Machine-learning estimates, not calculations

When tetragonal YSi2 (001) on top of rhombohedral NaYS2 (0001) is calculated with ML-estimated r2SCAN+rVV10 (remark: this method failed a lab check: work of separation), the W_sep is 0.4 J/m².

When cubic PbSe (110) on top of hexagonal BN (0001) is calculated with ML-estimated r2SCAN+rVV10, the W_sep is 0.33 J/m².

When half-Heusler NbFeSb (110) on top of hexagonal GaN (11-20) is calculated with ML-estimated r2SCAN+rVV10, the W_sep is 1.86 J/m².

We ran ML-estimated r2SCAN+rVV10 on Ga2O3 (11−20) (corundum structure) with a Mo (110) overlayer (remark: this method failed a lab check: a work of adhesion's change between two substrates) and found that its W_sep is 2.79 J/m².